Q: What does ML-r²SCAN give for the B2 Fe1 P2 V4 (101) surface (space group Cmce, no. 64)?
A: The work function φ is 4.5 eV.

Q: What does ML-r²SCAN give for the iron gallium silicide Fe<sub>3</sub>GaSi<sub>2</sub> (space group P6/mmm, no. 191)?
A: The predicted band-gap energy is 0.0 eV.

Task: estimate the ML-DD-RSH-CAM result for the H<sub>i</sub> defect in magnesium silicon nitride (MgSiN<sub>2</sub>) (space group Pna2<sub>1</sub>, no. 33) (remark: further charges may be stable).
Answer: (+/0) defect level above the top of the valence band 4.2 eV

Task: estimate the ML-r²SCAN result for the calcium carbide Ca<sub>3</sub>C (space group R-3c, no. 167).
Answer: ρ(300 K) 20 micro-ohm cm

Task: estimate the ML-r2SCAN+rVV10 with HSE06 band edges result for Fm-3m ZrO2(111) on Pnna BiTaO4(010).
Answer: valence band step from BiTaO<sub>4</sub> to ZrO<sub>2</sub> -1.9 eV

Q: What does ML-r2SCAN+rVV10 with HSE06 band edges give for I-42d CuPN2(100) on P4/nmm ThOTe(001)?
A: The valence band step from ThOTe to CuPN<sub>2</sub> is -0.6 eV.

Task: estimate the ML-HSE06 result for Co2 F3 O2 (space group P-1, no. 2).
Answer: predicted band-gap energy 1.6 eV

Q: What does ML-r2SCAN with HSE06 band edges give for a PtSi/GaN(000-1) Schottky junction (remark: this method failed a lab check)?
A: The electron injection barrier is 0.7 eV.

Q: What does ML-r2SCAN+rVV10 give for Ba2LuAlSe5 (space group Cmc21)?
A: The electron effective mass is 0.4 m_e.

Task: estimate the ML-HSE06 + SOC result for Al0.6875Ga0.3125Sb/MgS0.5625Te0.4375 on In0.25Ga0.75As(001) (remark: this method failed a lab check).
Answer: valence band step from MgS<sub>0.5625</sub>Te<sub>0.4375</sub> to Al<sub>0.6875</sub>Ga<sub>0.3125</sub>Sb 1.7 eV

Task: estimate the ML-r²SCAN result for a dilute V impurity in fcc indium metal.
Answer: heat of solution with respect to the pure elemental solute 0.7 eV

Task: estimate the ML-r2SCAN+rVV10 result for CoAl(110)/YF<sub>3</sub>(010) (remark: this method failed a lab check).
Answer: interfacial work of separation 0.3 J/m²

Q: What does ML-r²SCAN give for Si/Nb site exchange in niobium disilicide (NbSi<sub>2</sub>) (space group Ccce, no. 68) (charge: 0)?
A: The antisite pair formation energy (nearby sites) is 4.5 eV.

Task: estimate the ML-r2SCANh result for the V<sub>O</sub><sup>0</sup> defect in K4 O5 S1 (space group P2<sub>1</sub>/m, no. 11) (O-rich chemical potentials).
Answer: ΔE<sub>f</sub> 1.8 eV

Task: estimate the ML-r2SCAN with hybrid band edges result for amorphous BYO3 on GaN (remark: a learned potential made the glass; this method failed a lab check).
Answer: conduction band step from GaN to BYO<sub>3</sub> 2.7 eV

Q: What does ML-r²SCAN give for the (10-10) surface of Li6CdTe4 (space group P63mc)?
A: The ionization potential is 5.0 eV.